Estimates, from a fitted model

For each compound: ML-estimated formation enthalpy [eV/atom]; ML-estimated atomic volume [Å³/atom]; ML-estimated Debye temperature θ_D [K]; ML-estimated bulk modulus [GPa]; ML-estimated melting point [K]
Ge$_{0.64}$Sn$_{0.36}$O$_2$ (P4$_2$/mnm, #136), -1.98, 10.21, 650, 230, 1725
Pt$_3$Ta$_2$, -0.67, 15.96, 290, 260, 2429
RbNa$_2$SmS$_3$, -1.74, 26.5, 250, 32, 1270
P$_2$N, -0.04, 14.97, 430, 46, 1006
NaSn$_4$Mo$_2$IO$_{15}$, -1.88, 14.17, 360, 90, 1295
LaNb2N4, -1.36, 12.63, 510, 210, 2225
C$_2$Cl$_2$O$_4$, -0.59, 17.28, 190, 7.4, 229
RbMnCl3, -1.93, 26.5, 220, 24, 893